At the ML-r²SCAN+U level, SnWF6 (C2/c) shows an effective hole mass of 6.0 mₑ. At the ML-DFT-r2SCAN level, K3TlP2 (Ibam) shows an effective hole mass of 2.10 mₑ. At the ML-r²SCAN+U level, Cd2Al3FeO8 (R-3m) shows an effective hole mass of 4.5 mₑ. At the ML-r²SCAN+rVV10 level, scandium hydroxide (P21/c) shows an effective hole mass of 3.6 mₑ. According to ML-r²SCAN+rVV10, Ba2O3 (I41md) has an effective hole mass of 2.45 mₑ. According to ML-DFT-r2SCAN, K2V2Cu4B4O13 (I4/mmm) has an effective hole mass of 6.9 mₑ. According to ML-r²SCAN+rVV10, Ag2ZnCoS3 (Cc) has an effective hole mass of 1.44 mₑ. At the ML-r²SCAN+rVV10 level, Cs2YAcS4 (P2/m) shows an effective hole mass of 1.16 mₑ. At the ML-r²SCAN, averaged at 300 K, over all directions level, Mg2ZnTe3O12 (P-31m) shows a direction-averaged hole mass of 3.9 mₑ. At the ML-r²SCAN+U level, Cu2SnBi2O6 (P21/c) shows an effective hole mass of 3.7 mₑ. According to ML-r²SCAN+U, Li2NiAlF7 (Imma) has an effective hole mass of 10.2 mₑ. According to ML-r²SCAN+rVV10, averaged at 300 K, Cs2InGaF6 (R3) has a direction-averaged hole mass of 3.20 mₑ. According to ML-r²SCAN+rVV10, C17H20S2 (P-1) has an effective hole mass of 6.2 mₑ. At the ML-DFT-r2SCAN level, Li2ZrTeSe6 (R3) shows an effective hole mass of 1.00 mₑ. According to ML-r²SCAN+rVV10, Ge3PtWSe7S9 (P1) has an effective hole mass of 2.63 mₑ. According to ML-DFT-r2SCAN, Ba6Sr9Lu10S30 (I4/mmm) has an effective hole mass of 1.31 mₑ. According to ML-r²SCAN+rVV10, CaMgTl3SnCl9 (Cm) has an effective hole mass of 1.82 mₑ. At the ML-r²SCAN, averaged at 300 K, over all directions level, Ba3Nb2O8 (R-3m) shows a direction-averaged hole mass of 3.6 mₑ. At the ML-r²SCAN+rVV10 level, CsAsSe2 (P21/c) shows an effective hole mass of 2.16 mₑ. At the ML-r²SCAN+U level, Na2WF7 (C2/c) shows an effective hole mass of 25.2 mₑ. According to ML-DFT-r2SCAN, CsLuS2O8 (P2/c) has an effective hole mass of 11.0 mₑ. According to ML-r²SCAN+rVV10, La2AgInS5 (Cmc21) has an effective hole mass of 1.23 mₑ. At the ML-r²SCAN+rVV10 level, DyInO3 (P63cm) shows an effective hole mass of 3.03 mₑ. At the ML-r²SCAN+rVV10 level, C8H8Ag2N6O11Au (P-1) shows an effective hole mass of 13.6 mₑ.